Rough figures, taken from calculations and perturbed at random

approximate HSE06 run on alpha-quartz SiO2, complex of substitutional Al on the Si sublattice and F in place of one O atom finished: thermodynamic charge transition level (0/-2) from the valence band = 6.41 eV
approximate HSE06 run on 4H-SiC, Si occupying one C site immediately neighbouring Ga at a site normally held by Si (remark: Ga_Si–Si_C(+5) can rearrange into a lower defect; Ga_Si–Si_C(+5) may not be converged; Ga_Si–Si_C(+1) can rearrange into a lower defect; Ga_Si–Si_C can rearrange into a lower defect) finished: +5/+1 level, VBM-referenced = -0.17 eV